To the reader: each result here is what a machine-learned model estimates the named functional would give, not a calculation or measurement. Some random noise has been added.

With ML-estimated r2SCAN, the relaxed separation work (lower of the values for leaving the impurity on the film or on the substrate) for a layer of Sn(100) on a substrate of BaO(001) (rock salt structure) with a sheet density of 2.2e14 C atoms per cm² sandwiched between them (remark: not checked against measurements) is 0.68 J/m².
The defect-pair binding energy obtained with ML-estimated HSE06 for a pair of adjacent defects in SiGe comprising an interstitial Ru atom and the Pt-on-Ge substitution (remark: all defects neutral) is 1.5 eV.
Turning to a single Hf atom replacing Si next to the Y_Si substitutional defect in SiGe, ordered as zinc blende (the real alloy is random), the ML-estimated HSE06 binding energy (neutral pair relative to its separate neutral parts, positive if bound) amounts to 1.37 eV.
The segregation energy (final minus initial energy as the dopant leaves the semiconductor interior for the best interface site) for an interface between WGe2 (MoSi2 type) and Ge(111) containing one Mo atom in an interstitial position (remark: an idealized interface), according to ML-estimated r2SCAN, is -2.80 eV.
For interstitial Cl sitting between the BaGe6 film and the Si(110) surface (remark: an idealized interface), the ML-estimated r2SCAN best-site segregation energy (interface minus semiconductor interior) is -5.0 eV.
The ML-estimated HSE06 defect-pair binding energy for substitutional Au on the B site adjacent to Sb on the As sublattice in BAs (remark: all defects neutral) is -0.18 eV.
Using ML-estimated r2SCAN, we find that the segregation energy (final minus initial energy as the dopant leaves the semiconductor interior for the best interface site) for an interstitial C atom where NiSi2 meets Ge(001) (remark: an idealized interface) is -1.8 eV.
The pair stabilization energy (energy saved by combining two neutral defects into a neutral complex) that ML-estimated HSE06 assigns to the first-neighbour pair formed by Y occupying one Ga site and an extra Cr atom between lattice sites in GaP (F-43m) is 0.22 eV.
